Approximate values from a learned model for materials that may not exist (not calculations):

| Formula | Symmetry | Case | Functional | Remark | Result |
|---|---|---|---|---|---|
| NaO2Tl | I41/amd, no. 141 | - | ML-r²SCAN | without LO-TO splitting | highest optical phonon frequency at Γ 410 1/cm |
| zinc orthosilicate phase II | - | Cl at the O position (Cl_O) | ML-HSE | further charges may be stable | (1+/0) thermodynamic transition level above the valence band edge 4.77 eV |